{"compound": "Sc3Zn deposited on a-HfO2", "method": "ML-DFT (r2SCAN)", "remark": "a learned potential made the glass", "work of separation with slabs frozen at the interface geometry [J/m^2]": 4.02}
{"compound": "crystalline Zr3Pb deposited on a-Al2O3", "method": "ML-DFT (r2SCAN)", "remark": "a learned potential made the glass", "work of separation with slabs frozen at the interface geometry [J/m^2]": 2.87}
{"compound": "crystalline Sn3Ta deposited on a-Al2O3, with 7 O/nm² at the interface", "method": "ML-DFT (r2SCAN)", "remark": "a learned potential made the glass", "work of separation with slabs frozen at the interface geometry [J/m^2]": 2.00}
{"compound": "crystalline Ta3MoC4 deposited on a-HfSiO4, with 4.5 O/nm² at the interface", "method": "ML-DFT (r2SCAN)", "remark": "a learned potential made the glass", "work of separation with slabs frozen at the interface geometry [J/m^2]": 1.86}
{"compound": "ScTa deposited on a-Al2O3", "method": "ML-DFT (r2SCAN)", "remark": "a learned potential made the glass", "work of separation with slabs frozen at the interface geometry [J/m^2]": 3.99}
{"compound": "crystalline TaZr on amorphous Al2O3", "method": "ML-DFT (r2SCAN)", "remark": "a learned potential made the glass", "work of separation with slabs frozen at the interface geometry [J/m^2]": 3.73}
{"compound": "crystalline VN on amorphous Al2O3", "method": "ML-DFT (r2SCAN)", "remark": "a learned potential made the glass", "work of separation with slabs frozen at the interface geometry [J/m^2]": 1.32}
{"compound": "largely disordered Ca3Co deposited on a-HfO2, with 2 O/nm² at the interface", "method": "ML-DFT (r2SCAN)", "remark": "a learned potential made the glass", "work of separation with slabs frozen at the interface geometry [J/m^2]": 3.21}
{"compound": "crystalline MoV deposited on a-ZrO2", "method": "ML-DFT (r2SCAN)", "remark": "a learned potential made the glass", "work of separation with slabs frozen at the interface geometry [J/m^2]": 3.19}
{"compound": "crystalline Tl3Cd deposited on a-Al2O3, with 7 O/nm² at the interface", "method": "ML-DFT (r2SCAN)", "remark": "a learned potential made the glass", "work of separation with slabs frozen at the interface geometry [J/m^2]": 2.31}
{"compound": "crystalline Ag3Zn deposited on a-Al2O3, with 4.5 O/nm² at the interface", "method": "ML-DFT (r2SCAN)", "remark": "a learned potential made the glass", "work of separation with slabs frozen at the interface geometry [J/m^2]": 2.77}
{"compound": "GaIn deposited on a-Al2O3", "method": "ML-DFT (r2SCAN)", "remark": "a learned potential made the glass", "work of separation with slabs frozen at the interface geometry [J/m^2]": 0.51}
{"compound": "Pt3W deposited on a-HfSiO4", "method": "ML-DFT (r2SCAN)", "remark": "a learned potential made the glass", "work of separation with slabs frozen at the interface geometry [J/m^2]": 0.89}
{"compound": "Mo3Ti on amorphous SiO2", "method": "ML-DFT (r2SCAN)", "remark": "a learned potential made the glass", "work of separation with slabs frozen at the interface geometry [J/m^2]": 2.23}
{"compound": "Ti3Be deposited on a-Al2O3", "method": "ML-DFT (r2SCAN)", "remark": "a learned potential made the glass", "work of separation with slabs frozen at the interface geometry [J/m^2]": 3.88}
{"compound": "crystalline NiVN2 deposited on a-ZrO2, with 7 O/nm² at the interface", "method": "ML-DFT (r2SCAN)", "remark": "a learned potential made the glass", "work of separation with slabs frozen at the interface geometry [J/m^2]": 3.49}